Estimates, from a fitted model

ML-estimated refractive index:
SrGe2N4O7: 1.7
BaTi2PbO6: 2.5
Hg9Te6HI3Cl4: 2.7
Dy2CrSe6 (space group C2/c): 3.4
Al3C5H6Li3O17: 1.6
K2.96Cs0.04Sb: 2.8
NiH2S2: 2.4
I2O3: 2.3
Rb3Cu2Au2Br3F28: 1.5
Cs3O8P2Sm: 1.7
La0.4Sr0.2V1.8Mo1.6O6: 2.9
Sc0.98Lu0.02PO4 (space group I41/amd): 1.8
YSc0.3Bi0.7O3: 2.2
SiCdN2 (space group I-42d): 2.3
Ba2Ca3As4S15: 2.3
AlLaBr6: 1.9
Fe1.05Mn0.01Ge0.4032Si0.5568H6O6: 1.7
K6Mg2C4SO16: 1.5
Sr4LaSbO8: 1.9
LiDyCl4: 1.7
Ag3NaMo2O8: 2.1
RbAs4H8Ag3S16: 2.2
La2Ta2S0.8O6.2F2: 2.1
Sr4MgSi2N6: 2.2